Estimates for ideal, clean interfaces

Fd-3m Fe3O4(100) on Fm-3m TiN(100)
functional: surrogate r2SCAN+rVV10
work of separation per unit area: 3 J m⁻²

I41/amd BaCu2O2(001) on I4/mcm SrS2(001)
functional: surrogate r2SCAN+rVV10
work of separation per unit area: 1.3 J m⁻²

orthorhombic BaPd (010) grown on tetragonal InGaSb₂ (001) [zincblende (100)]
functional: surrogate r2SCAN+rVV10
remark: this method failed a lab check: work of separation
work of separation per unit area: 1.6 J m⁻²

Fd-3m MgCu2(100) on R3m Sb2TeSe2(0001)
functional: surrogate r2SCAN+rVV10
remark: this method failed a lab check: work of separation
work of separation per unit area: 1.4 J m⁻²